ML-r2SCAN+rVV10 predicts that Te6Pt4S18Br9Cl3 in C2/m has an isotopically pure average lattice thermal conductivity at 300 K (r2SCAN, BTE) of 0.77 W/m·K.
ML-r2SCAN+rVV10 predicts that Ag3Mg2Si3P6 in I-43m (temperature: 300) has an isotopically pure average lattice thermal conductivity at 300 K (r2SCAN, BTE) of 0.94 W/m·K.